orthorhombic InLaMgTe₄ (space group I222) by ML-r2SCAN+rVV10 → bulk modulus 35.8 GPa
triclinic KLi₄NbO₅ (space group P-1), Ti(Nb), growth conditions most conducive to defect formation by ML-r2SCAN with HSE06 band edges (remark: further charges may be stable) → formation energy with Fermi level in mid gap -0.60 eV